Estimates for ideal, clean interfaces

crystal  theory  interface separation energy [J m-2]
1T-PtTe2(0001)/tetragonal CuAl2(110)  surrogate r²SCAN+rVV10  0.9
cubic TiIr3(111)/D03 Fe3Al(111)  surrogate r²SCAN+rVV10  4.3